Machine-learning estimates, not calculations

| Crystal | Theory | Remark | Work of separation [J/m²] |
|---|---|---|---|
| monoclinic TaAs2(20-1) deposited on orthorhombic Sr2Sn(001) | ML-r2SCAN+rVV10 | this method failed a lab check: work of separation | 1.6 |